Crystal  Symmetry  Case  Method  Remark  Result
FeNi9Si2  P4/mmm  (001) surface  an ML model of the study of adsorption in HSE06 (starting from r2SCAN's structures)  -  adsorption energy of H by HSE06 -0.76 eV
Pm-3m BaSnO$_{3}$ (110)/P-42$_{1}$m BaTe$_{3}$ (101) interface, lattice match 2  -  -  ML-r2SCAN+rVV10 with HSE06 band edges  -  valence offset (film less substrate) -2.36 eV
MgTa$_{2}$Co$_{3}$Sb$_{3}$  #9  interstitial Sc, at the allowed chemical potentials that minimize its formation energy  ML-r2SCAN with HSE06 band edges  further charges may be stable  formation energy with Fermi level in mid gap 3.21 eV
CdZn$_{4}$Te$_{4}$S  #44  Au-for-Zn substitution  ML-r2SCAN with HSE06 band edges  further charges may be stable  transition level above valence band (+1/0) 0.10 eV
AgGeAsSe$_{3}$  #9  -  ML-G0W0 with spin-orbit coupling  -  estimated band gap 1.43 eV
(11-20)-oriented BaCaNiZn surface  #160  -  ML-r2SCAN+rVV10  -  work function 2.66 eV
AgIn$_{5}$S$_{8}$  #166  -  ML-r2SCAN+rVV10  without LO-TO splitting  highest zone-center phonon frequency 350 cm-1
Fd-3m ZnRh$_{2}$O$_{4}$ (111)/R-3m NaScO$_{2}$ (0001) interface, lattice match 4  -  -  ML-r2SCAN+rVV10 with HSE06 band edges  -  valence offset (film less substrate) 1.55 eV
Ir$_{3}$CuIn$_{2}$  #123  -  ML-hybrid DFT (HSE06)  -  estimated band gap 0.00 eV
In$_{6}$Co$_{2}$Bi$_{3}$Mo$_{4}$Ru$_{3}$  #193  -  ML-r2SCAN+rVV10  -  formation energy 0.08 eV/atom
Fd-3m LiGa(100) on Fm-3m BaO(100), fit 2  -  -  ML-r2SCAN+rVV10  this method failed a lab check  work of separation 0.91 J/m²
Im-3m Cr (100)/P-4m2 InGaP$_{2}$ (100) [zincblende (110)] interface  -  -  ML-r2SCAN+rVV10 with HSE06 band edges  this method failed a lab check  electron barrier 0.85 eV
BaTcO$_{3}$  #62  neutral O vacancy, O-rich limit  ML-DFT (r2SCAN)  -  formation energy 4.60 eV
Sr$_{2}$SnVO$_{6}$  #14  -  ML-hybrid DFT (HSE06)  -  estimated band gap 2.71 eV
Ni (001)/BaWO$_{4}$ (101)  -  -  ML-r2SCAN+rVV10  this method failed a lab check  work of separation 0.76 J/m²
NiCo$_{2}$IrTe$_{6}$  #146  -  ML-DFT (r2SCAN)  -  plasma frequency 2.67 eV